ML estimates for known or invented materials (not simulated directly).

formula, space group, system, method, remark, result
KCl(100)/cubic C(111) interface, -, -, ML-r²SCAN+rVV10 with HSE06 band edges, -, valence offset (film less substrate) -0.8 eV
Li7CN2, #123, -, ML-DFT (LDA), -, predicted band gap 0.0 eV
a-Ge21As29Te4Se46 (at.%), -, -, ML-r²SCAN+D3, a learned potential made the glass, formation energy -0.1 eV/atom
RuGa contact on Si(111), -, -, ML-r²SCAN with HSE06 band edges, this method failed a lab check, electron barrier 0.6 eV
GeLa4Te7, #164, "neutral missing Ge atom, under germanium-rich conditions", ML-r²SCAN+rVV10, -, formation energy 0.6 eV
NaAc3GeTe3, I4132, "In on Ge's site, in the growth that favours it most", ML-r²SCAN+rVV10 with HSE06 band edges, further charges may be stable, formation energy with Fermi level in mid gap 0.9 eV
Li2Mn3O7, P-1, -, ML-r²SCAN+U, -, hole mass 8 m_e
BaZnO2(01-12)/InP(110) interface, -, -, ML-r²SCAN+rVV10 with HSE06 band edges, -, valence offset (film less substrate) -1.5 eV
a-Ge37Sb26Se37 (at.%), -, -, ML-r²SCAN+rVV10, a learned potential made the glass, Young's modulus 32 GPa
CuNdO2 (0 1 0) surface, #33, from the bulk band edges, ML-hybrid DFT (HSE06), 4f levels left out, ionization potential 4.9 eV
Ge0.8In0.2O1.9/GaN interface, -, -, ML-r²SCAN with hybrid band edges, a learned potential made the glass; this method failed a lab check, electron barrier 0.1 eV
SnTa2O6, P-1, -, ML-DFT (r2SCAN), -, static dielectric constant 41